Estimates for ideal, clean interfaces

Q: What does ML-r2SCAN+rVV10 give for the hexagonal MoS2(0001)/GaS(0001) interface?
A: The interface separation energy is 0.29 J/m².

Q: What does ML-r2SCAN+rVV10 give for the NiAs(10-11)/NbIr(100) interface?
A: The interface separation energy is 3.71 J/m².

Task: estimate the ML-r2SCAN+rVV10 result for the Nb(110)/Mo3Ga(110) interface.
Answer: interface separation energy 4.81 J/m²

Q: What does ML-r2SCAN+rVV10 give for the La4Ti3O12(0001)/MgF2(101) interface?
A: The interface separation energy is 0.79 J/m².

Q: What does ML-r2SCAN+rVV10 give for the SrCaSi(100)/SrMg2Sb2(10-11) interface?
A: The interface separation energy is 0.98 J/m².

Q: What does ML-r2SCAN+rVV10 give for the Au(100)/KO(010) interface (remark: this method failed a lab check: work of separation)?
A: The interface separation energy is 0.66 J/m².

Task: estimate the ML-r2SCAN+rVV10 result for the FeSi(110)/SiC(100) (F-43m) interface.
Answer: interface separation energy 4.82 J/m²

Task: estimate the ML-r2SCAN+rVV10 result for the YGa2(10-11)/Os(0001) interface.
Answer: interface separation energy 3.52 J/m²

Q: What does ML-r2SCAN+rVV10 give for the Pt3Si(10-1)/BaAu2P4(001) interface (remark: this method failed a lab check: work of separation)?
A: The interface separation energy is 1.91 J/m².

Q: What does ML-r2SCAN+rVV10 give for the ScGe(010)/Cu2ZnSiS4(010) interface (remark: this method failed a lab check: work of separation)?
A: The interface separation energy is 0.92 J/m².

Task: estimate the ML-r2SCAN+rVV10 result for the SrNbO3(100)/CoGe2(201) interface.
Answer: interface separation energy 2.22 J/m²

Q: What does ML-r2SCAN+rVV10 give for Ag(111) on TiC(001) (rock salt structure) (remark: this method has passed no lab check, and failed one on pairs that react)?
A: The work of interfacial separation per unit area is 1.64 J/m².

Task: estimate the ML-r2SCAN+rVV10 result for the Mg(0001)/LaZn(100) interface.
Answer: interface separation energy 1.76 J/m²

Task: estimate the ML-r2SCAN+rVV10 result for F-43m GaSb(110) on R-3m TlBiS2(10-14).
Answer: interface separation energy 0.55 J/m²

Task: estimate the ML-r2SCAN+rVV10 result for the TmIn3(111)/Au(111) interface.
Answer: interface separation energy 2.22 J/m²

Task: estimate the ML-r2SCAN+rVV10 result for the Hf2Te(001)/InGaSb2(100) [zincblende (110)] interface (remark: this method failed a lab check: work of separation).
Answer: interface separation energy 0.75 J/m²